Approximate values from a learned model for possibly hypothetical materials (not calculations):

With ML-r2SCAN meta-GGA, we obtain for SnMgAg₂S₄ (space group R3̄, #148) (at 300 K) a frequency below which heat is carried (50%) of 29.0 cm-1.
With ML-r2SCAN meta-GGA, we obtain for RuNb₈ (space group I4/mmm, #139) an interband ε2 (0.5 eV) of 103.
With ML-r2SCAN meta-GGA, we obtain for Ni₂Zn₂Al₅Mg₇La₃ (space group P1, #1) a cohesive energy of 3.08 eV/atom.
With ML-r2SCAN meta-GGA, we obtain for Co₃Al₂Mn₃Sc₃YGe₈ (space group I4/mmm, #139) a states at the Fermi level of 0.401 per eV per atom.
With ML-r2SCAN meta-GGA, we obtain for Zr2Ti3Sb10 (space group R-3) a reflectance (450 nm) of 54.5 %.
With ML-r2SCAN meta-GGA, we obtain for RhLaSi (space group P2₁3, #198) an interband ε2 (1.5 eV) of 25.3.
Calculations on IrCoV₂Ti₃Ta (space group F4̄3m, #216) with ML-r2SCAN meta-GGA yield an elastic constant (C11) of 289 GPa.
Calculations on Hf₄U₂NaP₇ (space group P6̄m2, #187) with ML-r2SCAN meta-GGA yield a size of the spin polarisation at Fermi level of 0.9 %.
With ML-r²SCAN+U and HSE06, we obtain for IrVLaO₆ (space group P312, #149) a largest clamped film e31f of 0.88 C/m².
With ML-r²SCAN+U, we obtain for MgFe₂Cu₃P₆O₂₄ (space group P1, #1) a magnetisation of 0.132 T.
Calculations on Ca3MgHf8 (space group R3m) with ML-r2SCAN meta-GGA (remark: probably metallic, and in good metals electrons carry most of the heat) yield a minimum lattice thermal conductivity of 0.497 W/(m K).
Calculations on C₁₈F₁₅ITe₂S (space group P2₁, #4) with ML-r²SCAN+rVV10 yield a predicted least direct gap with spin-orbit coupling of 2.05 eV.
Calculations on Nd2V2O7 (space group Fd-3m) with ML-r2SCAN meta-GGA (remark: 4f moments left out) yield a magnetic moment of 0.178 μB/atom.
Calculations on Y₂SrSb₂ (space group P2₁/m, #11) with ML-r2SCAN meta-GGA yield a volume of 32.6 Å³/atom.
Calculations on Zn₅CuAc₆ (space group Immm, #71) with ML-r2SCAN meta-GGA yield an interband ε2 (0.75 eV) of 34.6.
With ML-r²SCAN+rVV10 shifted to the HSE06 gap, we obtain for Pb₁₆H₁₈O₆ (space group P1̄, #2) a birefringence at long wavelengths of 0.135.
Calculations on Ga on S's site in GeS2 (space group I-42d) with ML-r²SCAN with HSE06 band edges (remark: further charges may be stable) yield a transition level below conduction band (+1/0) of 1.97 eV.
With ML-r2SCAN meta-GGA, we obtain for Be₁₂Zn₃Rh (space group P4/mmm, #123) an absorption of a small sphere in water (700 to 1350 nm) of 4.67 μm²/μm³.
With ML-r²SCAN+rVV10, we obtain for GaNi₄NP (space group Pmm2, #25) a resistivity times mean free path along best axis of 10.2 ×10⁻¹⁶ Ω m².
With ML-r2SCAN meta-GGA, we obtain for BaMnSi₄Pt₅ (space group I4/mmm, #139) a vibrational free energy (298 K) of -24 meV/atom.
With ML-r2SCAN meta-GGA, we obtain for In₂PtRuZr₂ (space group I4̄2d, #122) (at 300 K) an isochoric heat capacity of 1.95 MJ/(m³ K).
Calculations on Ca2SrBr6 (space group C2/m) with ML-r²SCAN+rVV10 yield a cohesive energy with spin-orbit coupling of 3.87 eV/atom.
With ML-r2SCAN meta-GGA, we obtain for Sn₃Y₄ (space group I4̄3d, #220) a reflectance (450 nm) of 41.0 %.
With ML-r²SCAN+rVV10, we obtain for BiLa₄P₂S (space group Imma, #74) an interband ε2 (5 eV) of 7.78.